# Properties predicted by machine learning for real and hypothetical materials

Formula & Space group & Case & Method & Remark & Result \\
\hline
Cu3GeS4 & Pmn21 & - & ML-PBEsol+U & without LO-TO splitting & top optical phonon 377 cm⁻¹ \\
calcium silicon nitride (CaSiN2) & P4_12_12 & - & ML-r²SCAN & without LO-TO splitting & top optical phonon 1032 cm⁻¹ \\
Fr2BeHg2Se3S & P-1 & - & ML-r²SCAN+rVV10 & - & mean electron mass 0.32 electron masses \\
BiCrMoO6 (010) surface & Pna2_1 & - & ML-r²SCAN+U & - & surface energy 0.81 J/m² \\
platinum containing dissolved thallium at 900 kelvin & - & - & ML-r²SCAN & - & free energy of segregation to grain boundaries -0.41 eV \\
C2Cl4F2 & P2_1/c & - & ML-HSE06 & - & estimated band gap 6.58 eV \\
GaPt3 (100) surface & Pm-3m & - & ML-r²SCAN & - & surface energy 1.90 J/m² \\
Fe2PbPtO6 & P21/c & (011) surface & ML-r²SCAN & - & surface energy 0.86 J/m² \\
BaCa2MgNi2F12 & C2/c & - & ML-r²SCAN0 & - & static permittivity 7.7 \\
HfSnSe3 & R-3 & missing selenium atom & ML-HSE06 & further charges may be stable & transition level above valence band (+1/0) 0.54 eV \\
La2CuScO6 & P2_1/c & - & ML-HSE06 & - & electronic permittivity 5.42 \\
amorphous Si49Y28Ti23 oxide & - & - & ML-r²SCAN & a learned potential made the glass & estimated gap with tail states 3.35 eV \\
CdS & F-43m & N on S's site & ML-HSE06 & further charges may be stable & transition level above valence band (0/-1) 0.66 eV \\
amorphous Si55Y38Mg7 oxide & - & - & ML-r²SCAN & a learned potential made the glass & estimated gap with tail states 4.66 eV \\
Cu2GeO3 & Cc & oxygen-on-germanium antisite defect & ML-r²SCAN+rVV10 with HSE06 band edges & further charges may be stable & transition level above valence band (0/-1) 0.59 eV \\
Ga2AsP covered by a-Hf0.8Mg0.2O1.1N0.47 & - & - & ML-r²SCAN with hybrid band edges & a learned potential made the glass; this method failed a lab check & electron barrier 1.13 eV \\